# Approximate values from a learned model for known or invented materials

[ML-r2SCAN] SrTa2S4 (Pnnm, #58): electron mass (along c) = 0.4 m_e
[ML-r2SCAN] BaSrGe (Pnma): electron mass (along c) = 0.4 m_e